Estimated by a model fitted to DFT

monoclinic ZrO2 in P21/c, barium on the zirconium site next to a Ni_i interstitial
functional: ML-predicted HSE06
binding energy for all-neutral constituents: 3.56 eV

HfO2 in Pca21, Y at a site normally held by Hf with Li substituting for Hf as its nearest neighbour
functional: ML-estimated HSE06
association energy for Li_Hf(+1) + Y_Hf(-1) → Li_Hf–Y_Hf(0): 1.01 eV